Au(100) (Fm3̄m)/Cs(110) (Im3̄m) interface by ML-r2SCAN+rVV10 (remark: this method failed a lab check) -> work of interfacial separation 1.2 J/m²